Surrogate-model predictions for possibly hypothetical materials (not calculations):

ML-r2SCAN+rVV10 shifted to the HSE06 gap run on Sr2TeSe3 (Pm) finished: efficiency of an ideal solar cell 0.5 μm thick by direct absorption = 23 %
ML-r2SCAN+U+rVV10 shifted to the HSE06 gap run on MgGe2W3Se3F14 (P-1) finished: efficiency of an ideal solar cell 0.5 μm thick by direct absorption = 15 %
ML-r2SCAN+rVV10 shifted to the HSE06 gap run on K2RbHfSnBr4Cl5 (Pmmn) finished: efficiency of an ideal solar cell 0.5 μm thick by direct absorption = 0 %
ML-r2SCAN shifted to the HSE06 gap run on KAgCd3O4 (Cm) finished: efficiency of an ideal solar cell 0.5 μm thick by direct absorption = 25 %
ML-r2SCAN+rVV10 shifted to the HSE06 gap run on C6H16GeI2As2 (P-1) finished: efficiency of an ideal solar cell 0.5 μm thick by direct absorption = 2 %
ML-r2SCAN+rVV10 shifted to the HSE06 gap run on Te5C6N4 (I4cm) finished: efficiency of an ideal solar cell 0.5 μm thick by direct absorption = 18 %
ML-r2SCAN shifted to the HSE06 gap run on CuCaF4 (I4/mcm) finished: efficiency of an ideal solar cell 0.5 μm thick by direct absorption = 0 %
ML-r2SCAN shifted to the HSE06 gap run on KInMo2O8 (Pnma) finished: efficiency of an ideal solar cell 0.5 μm thick by direct absorption = 0 %
ML-r2SCAN+U shifted to the HSE06 gap run on SrCaNb2V2O11 (P1) finished: efficiency of an ideal solar cell 0.5 μm thick by direct absorption = 14 %
ML-r2SCAN+rVV10 shifted to the HSE06 gap run on H9C6N6O2 (Aea2) finished: efficiency of an ideal solar cell 0.5 μm thick by direct absorption = 0 %
ML-r2SCAN shifted to the HSE06 gap+SOC run on LaYTe3 (Pnma) finished: efficiency of an ideal solar cell 0.5 μm thick by direct absorption = 7 %
ML-r2SCAN shifted to the HSE06 gap run on Fr6Cs4Ba2Ra3Ta10O35 (P-1) finished: efficiency of an ideal solar cell 0.5 μm thick by direct absorption = 0 %
ML-r2SCAN+rVV10 shifted to the HSE06 gap run on RbTeSO2 (P-3m1) finished: efficiency of an ideal solar cell 0.5 μm thick by direct absorption = 6 %
ML-r2SCAN+U+rVV10 shifted to the HSE06 gap run on Ta3Ni4SbO20 (P1) finished: efficiency of an ideal solar cell 0.5 μm thick by direct absorption = 13 %
ML-r2SCAN+U shifted to the HSE06 gap run on Mn5Cr5OF19 (C2/c) finished: efficiency of an ideal solar cell 0.5 μm thick by direct absorption = 2 %
ML-r2SCAN+rVV10 shifted to the HSE06 gap run on SrTi(PO4)2 (C2/c) finished: efficiency of an ideal solar cell 0.5 μm thick by direct absorption = 0 %
ML-r2SCAN+U shifted to the HSE06 gap run on Mg3Mn3(AsO4)4 (P21/c) finished: efficiency of an ideal solar cell 0.5 μm thick by direct absorption = 0 %
ML-r2SCAN shifted to the HSE06 gap run on Ba2Ca2P2O (I4/mmm) finished: efficiency of an ideal solar cell 0.5 μm thick by direct absorption = 30 %
ML-r2SCAN shifted to the HSE06 gap run on Ba7Hf(BS3)6 (R32) finished: efficiency of an ideal solar cell 0.5 μm thick by direct absorption = 2 %
ML-r2SCAN+rVV10 shifted to the HSE06 gap run on K2Li2CeS4 (C2/m) finished: efficiency of an ideal solar cell 0.5 μm thick by direct absorption = 9 %
ML-r2SCAN+rVV10 shifted to the HSE06 gap run on Na10Th2Pa3Ag10Se20 (P-1) finished: efficiency of an ideal solar cell 0.5 μm thick by direct absorption = 16 %
ML-r2SCAN+rVV10 shifted to the HSE06 gap run on Ba4As2Te (I4/mmm) finished: efficiency of an ideal solar cell 0.5 μm thick by direct absorption = 27 %
ML-r2SCAN shifted to the HSE06 gap run on HfSnO4 (P2/c) finished: efficiency of an ideal solar cell 0.5 μm thick by direct absorption = 0 %
ML-r2SCAN+rVV10 shifted to the HSE06 gap run on C9H11BrNb2O (P-1) finished: efficiency of an ideal solar cell 0.5 μm thick by direct absorption = 3 %
ML-r2SCAN+U shifted to the HSE06 gap run on Ga2Mn2O7 (Fd-3m) finished: efficiency of an ideal solar cell 0.5 μm thick by direct absorption = 2 %
ML-r2SCAN shifted to the HSE06 gap+SOC run on Li8Zn7CoHg8Te16 (C2/m) finished: efficiency of an ideal solar cell 0.5 μm thick by direct absorption = 22 %
ML-r2SCAN+rVV10 shifted to the HSE06 gap run on Ba2PH (P21/c) finished: efficiency of an ideal solar cell 0.5 μm thick by direct absorption = 21 %
ML-r2SCAN shifted to the HSE06 gap run on MgMo2TeO6 (C2/c) finished: efficiency of an ideal solar cell 0.5 μm thick by direct absorption = 13 %
ML-r2SCAN shifted to the HSE06 gap+SOC run on La2Te2S (P-3) finished: efficiency of an ideal solar cell 0.5 μm thick by direct absorption = 19 %
ML-r2SCAN+rVV10 shifted to the HSE06 gap run on TlDy2CuSe4 (Pm) finished: efficiency of an ideal solar cell 0.5 μm thick by direct absorption = 11 %
ML-r2SCAN+rVV10 shifted to the HSE06 gap run on C29H33ZrTaO2P (P1) finished: efficiency of an ideal solar cell 0.5 μm thick by direct absorption = 4 %
ML-r2SCAN+rVV10 shifted to the HSE06 gap run on C5H7Cl2NO2 (P21/c) finished: efficiency of an ideal solar cell 0.5 μm thick by direct absorption = 0 %